Surrogate-model predictions

polar orthorhombic HfO2, complex of a W atom occupying a Hf site and an extra, interstitial C atom
functional: ML-predicted HSE06
remark: shallow levels aren't counted
0/-1 ionization level above the VBM: 3.75 eV